The Ba vacancy (V_Ba) in MnBa2O3 (space group I4/mmm) was studied in ML-DFT-HSE06 (remark: further charges may be stable), where its (0/1−) defect level above the top of the valence band equals 0.26 eV.
Within an ML model of a learned potential, amorphous Ga29Se63Si8 is found to have a mass density (ρ) of 4.17 g/cm³.
the gallium phosphide–Al0.75Ga0.25As0.125P0.875 heterointerface, strained to AlAs0.0625P0.9375 (001) was studied in ML-HSE06 with spin–orbit coupling (remark: this method failed a lab check), where its valence band offset of GaP with respect to Al0.75Ga0.25As0.125P0.875 equals 0.40 eV.
Within ML-DFT-r2SCAN, Ga2Al2SrRaO8 (space group P-1) is found to have a direction-averaged phonon thermal conductivity of the isotopically pure crystal at 300 K from the Boltzmann transport equation with r2SCAN of 2.49 W/mK.
Cd2ZnSe2S (space group Cmc21) was studied in ML-r²SCAN+rVV10 (remark: without LO-TO splitting), where its highest phonon wavenumber at q = 0 (without LO–TO splitting) equals 297 cm-1.
An O-on-Br antisite defect (O_Br) in BiOBr (bismuth oxide bromide) (space group P4/nmm) was studied in ML-r²SCAN+rVV10 with HSE06 band edges (remark: further charges may be stable), where its (1+/0) defect level above the top of the valence band equals 0.75 eV.
Zr3(RuO4)2·H2O (space group P21/c) was studied in ML-r²SCAN+U, where its hole mass equals 5.6 m₀.
Within ML-r²SCAN+rVV10 with HSE06 band edges, N on the Se site (N_Se) in ZnCu2SiTeSe3 (space group P1) (in the growth that favours it most) (remark: further charges may be stable) is found to have a formation energy with the Fermi level at midgap of 2.49 eV.
Y3Ag2Si (space group Cmcm) was studied in ML-DFT-HSE06, where its estimated energy gap equals 0.00 eV.
crystalline Ta3OsS4 on amorphous Al2O3 was studied in ML-DFT-r2SCAN (remark: a learned potential made the glass; this method failed a lab check), where its effective work function (EWF) equals 4.71 eV.
Au4Pt3Pd (space group P-3m1) was studied in ML-DFT-r2SCAN, where its estimated energy gap equals 0.00 eV.
Within ML-r²SCAN with HSE06 band edges, the platinum dialuminide/InAlP2 (001) interface (remark: this method failed a lab check) is found to have a Schottky barrier height for electrons of 1.18 eV.
Within ML-DFT-r2SCAN, Ni2Zr2Ag (space group P4/mbm) is found to have a ħω_p of 3.50 eV.
Within ML-r²SCAN+rVV10, the Ta7S (01-15) surface (space group R-3m) is found to have a work function Φ of 4.08 eV.
Within ML-r²SCAN+rVV10 with HSE06 band edges, Au(111) on LaScO3(100) (orthorhombic perovskite structure) is found to have a Schottky barrier height for electrons of 3.16 eV.
TaMn7Ge4Si12 (space group I4/mmm) was studied in ML-DFT-r2SCAN, where its elastic shear modulus equals 152 GPa.
amorphous Nb0.9Si0.1O2.45 was studied in ML-r²SCAN+rVV10 (remark: a learned potential made the glass), where its mass density (ρ) equals 3.92 g/cm³.
Within ML-DFT-r2SCAN, the ZrCu5/SiGe (001) interface is found to have an interface energy of 0.38 J m⁻².
Within ML-r²SCAN+rVV10, InPb2KBr6 (space group Cm) is found to have an E_f of -1.14 eV/atom.
A Ga-on-Zn antisite defect (Ga_Zn) in GaZn2AgSe4 (space group I-42m) was studied in ML-r²SCAN with HSE06 band edges (remark: further charges may be stable), where its (1+/0) defect level above the top of the valence band equals 1.82 eV.
Within ML-r²SCAN+rVV10, Cu and Ge on each other's sites in Cu2GeS3 (space group Imm2) (charge: 0) is found to have an energy cost of swapping two nearby atoms of 1.51 eV.
In6CrAl2F14 (space group P4/mnc) was studied in ML-r²SCAN+U, where its hole mass equals 13.8 m₀.
Within ML-DFT-r2SCAN, the GaEr (010) surface (space group Cmcm) is found to have a work function Φ of 2.97 eV.
Within ML-DFT-r2SCAN, the (21-30) surface of MgS (space group P63mc) (from the bulk band edges) is found to have a VBM depth below vacuum of 6.81 eV.
Within an ML model of a dielectric-dependent hybrid with spin–orbit coupling, β-In0.25Ga1.75O3/β-AlGaO3 on β-Al1.5Ga0.5O3(001) (remark: this method failed a lab check) is found to have a conduction band offset of β-AlGaO3 with respect to β-In0.25Ga1.75O3 of 1.28 eV.
RhF3 (space group Cmcm) was studied in ML-DFT-HSE06, where its high-frequency dielectric constant equals 3.43.
the ordered Ba0.5Sr0.5CoO3 (10-13) surface (space group P-6m2) was studied in ML-DFT-r2SCAN, where its VBM depth below vacuum equals 4.43 eV.
Within ML-r²SCAN+U, Ag3Cu17O16 (space group Pma2) is found to have an elastic shear modulus of 18.3 GPa.
Within ML-DFT-r2SCAN, the InKGe2O6 (110) surface (space group C2/c) is found to have a surface energy per unit area of 0.75 J m⁻².
Within ML-r²SCAN+U+rVV10, ZnMnBa6Cl16 (space group Pbcn) is found to have a bulk modulus B of 33.7 GPa.
tungsten (111) (Pm-3n) covered by cadmium selenide (100) (F-43m) was studied in ML-r²SCAN+rVV10 (remark: this method failed a lab check), where its work of separation per unit area equals 3.09 J m⁻².
Within ML-DFT-r2SCAN, KCa(CO3)F (potassium calcium carbonate fluoride) (space group P-62m) (at 300 K) is found to have a lattice thermal conductivity without isotope scattering of 1.42 W/mK.